{"compound": "ZnCdTe (6.25% Zn)/CdSTe (68.75% Te), coherently strained to (001)-oriented CdTe", "method": "ML-HSE06 + spin-orbit coupling", "remark": "this method failed a lab check", "CBO (CdS0.3125Te0.6875 − Zn0.0625Cd0.9375Te) [eV]": -0.31}
{"compound": "Hg0.25Cd0.75Se0.0625Te0.9375/Hg0.25Zn0.25Cd0.5Te, coherently strained to (001)-oriented Zn0.375Cd0.625Te", "method": "ML-HSE06 + spin-orbit coupling", "remark": "this method failed a lab check", "CBO (Hg0.25Zn0.25Cd0.5Te − Hg0.25Cd0.75Se0.0625Te0.9375) [eV]": 0.18}
{"compound": "In0.125Ga0.875P/Al0.9375Ga0.0625As on GaAs(110)", "method": "ML-HSE06 + spin-orbit coupling", "remark": "this method failed a lab check", "CBO (Al0.9375Ga0.0625As − In0.125Ga0.875P) [eV]": -0.04}
{"compound": "InP/AlGaAs (93.75% Al), coherently strained to (001)-oriented GaAs", "method": "ML-HSE06 + spin-orbit coupling", "remark": "this method failed a lab check", "CBO (Al0.9375Ga0.0625As − InP) [eV]": 0.34}